{"formula": "Ag2CaGeS10Y4", "sg": "P-1", "xc": "ML-HSE06", "estimated band gap [eV]": 2.5}
{"formula": "Bi2Ca3S6(010) surface", "sg": "C2/m", "case": "from the bulk band edges", "xc": "ML-r²SCAN+rVV10", "ionization energy [eV]": 5.0}
{"formula": "Cl4PbSr(001) surface", "sg": "P4/nmm", "xc": "ML-r²SCAN+rVV10", "ionization energy [eV]": 7.5}
{"formula": "BeBr3Tl", "sg": "C2/m", "xc": "ML-HSE06", "estimated band gap [eV]": 4.6}
{"formula": "HgBe2SeS2", "sg": "Cmc21", "case": "at 300 K", "xc": "ML-r²SCAN+rVV10", "isotopically pure lattice thermal conductivity [W/(m K)]": 4}
{"formula": "Cu3DyS3", "sg": "P-31m", "xc": "ML-HSE06", "remark": "4f levels left out", "estimated band gap [eV]": 2.2}
{"formula": "Na3Pr2S6Sc", "sg": "C2/m", "xc": "ML-r²SCAN", "mean electron mass [m_e]": 0.7}
{"formula": "BaCs7Pd12Se2Te14", "sg": "C2", "xc": "ML-r²SCAN", "shear modulus [GPa]": 8}
{"formula": "Bi7FeSb8", "sg": "F-43m", "xc": "ML-r²SCAN+rVV10", "shear modulus [GPa]": 15}
{"formula": "HNaO7S2", "sg": "P21/c", "case": "neutral vacancy on the Na sublattice (V_Na), Na-rich regime", "xc": "ML-r²SCAN", "defect formation energy [eV]": 6.4}
{"formula": "Ba2Al7Si", "sg": "P4/mmm", "case": "(112) surface", "xc": "ML-r²SCAN", "work function [eV]": 3.5}
{"formula": "Sc3Nb in contact with a-Al2O3", "xc": "ML-r²SCAN", "remark": "a learned potential made the glass", "unrelaxed work of separation [J/m²]": 4.4}
{"formula": "HfNi2Ga/Ga2AsP(001) contact", "xc": "ML-r²SCAN with HSE06 band edges", "remark": "this method failed a lab check", "electron barrier [eV]": 0.9}
{"formula": "Cu3TaSe3S", "sg": "R3m", "case": "(11-20) surface, from the bulk band edges", "xc": "ML-r²SCAN", "ionization energy [eV]": 4.7}
{"formula": "AlInLaMnO6", "sg": "P1", "xc": "ML-r²SCAN", "bulk modulus [GPa]": 182}
{"formula": "CaF6Sn(0001) surface", "sg": "R-3", "case": "from the bulk band edges", "xc": "ML-HSE06", "ionization energy [eV]": 11.8}
{"formula": "Bi solute in Ta at 750 K", "xc": "ML-r²SCAN", "free energy of segregation to grain boundaries [eV]": -0.7}
{"formula": "Mn5S8", "sg": "Pmma", "xc": "ML-r²SCAN+rVV10", "energy of formation [eV/atom]": -0.8}
{"formula": "interface of Sr0.5Ca0.5TiO3 with Sr0.5Ca0.5Zr0.25Hf0.75O3, (001) orientation, at the in-plane lattice constant of La0.5Bi0.5In0.5Y0.5O3", "xc": "an ML model of a dielectric-dependent hybrid + SOC", "remark": "this method failed a lab check", "hole barrier from the first layer into the second [eV]": 0.9}
{"formula": "CaLa3O8V(170) surface", "sg": "Cmcm", "xc": "ML-r²SCAN+rVV10", "ionization energy [eV]": 5.6}
{"formula": "AlF2NSeSi", "sg": "Pm", "xc": "ML-r²SCAN and r²SCAN+rVV10", "static permittivity": 6.4}
{"formula": "Pb(001) on a CoSi2(110) substrate", "xc": "ML-r²SCAN+rVV10", "remark": "this method failed a lab check", "work of separation [J/m²]": 1.5}
{"formula": "FeN2O8V", "sg": "P21/m", "xc": "ML-r²SCAN+U", "estimated band gap [eV]": 1.5}
{"formula": "B5Cu5NdO17Sr3", "sg": "P-1", "xc": "ML-HSE06", "electronic permittivity": 3.3}
{"formula": "ordered Bi2Te2.5Se0.5", "sg": "Cm", "case": "Pb substituting for Bi (Pb_Bi)", "xc": "ML-r²SCAN+rVV10 with HSE06 band edges", "remark": "further charges may be stable", "transition level above valence band (0/-1) [eV]": 0.0}
{"formula": "TiCu/AlSb(110) contact", "xc": "ML-r²SCAN with HSE06 band edges", "remark": "this method failed a lab check", "electron barrier [eV]": 0.8}
{"formula": "AuDy2ScSr2Te6", "sg": "P21/m", "xc": "ML-HSE06", "remark": "4f levels left out", "estimated band gap [eV]": 0.8}
{"formula": "interface of β-AlIn0.5Ga0.5O3 with β-In0.25Ga1.75O3, (010) orientation, at the in-plane lattice constant of β-Al0.75In0.5Ga0.75O3", "xc": "an ML model of a dielectric-dependent hybrid + SOC", "remark": "this method failed a lab check", "hole barrier from the first layer into the second [eV]": -0.1}
{"formula": "La3Mg", "sg": "I4/mmm", "xc": "ML-r²SCAN", "shear modulus [GPa]": 17}
{"formula": "interface of In0.375Al0.4375Ga0.1875As with In0.5625Ga0.4375P0.5625Sb0.4375, (001) orientation, at the in-plane lattice constant of InP", "xc": "ML-HSE06 + SOC", "remark": "this method failed a lab check", "electron barrier from the first layer into the second [eV]": 0.0}
{"formula": "CeFS", "sg": "P21/c", "xc": "ML-HSE06", "estimated band gap [eV]": 2.9}
{"formula": "interface of SrSn0.75Ge0.25O3 with La0.5Bi0.5InO3, (001) orientation, at the in-plane lattice constant of SrTiO3", "xc": "an ML model of a dielectric-dependent hybrid + SOC", "remark": "this method failed a lab check", "electron barrier from the first layer into the second [eV]": 1.2}